Machine-learning estimates, not calculations

1. I-43m Ca4Al6O13(100) on P-4m2 InGaSb2(001) [zincblende (100)]: ML-r2SCAN+rVV10 work of separation 0.77 J/m²
2. P-3m1 CaMg2As2(0001) on top of P4/nmm WO3(001): ML-r2SCAN+rVV10 work of separation 0.82 J/m²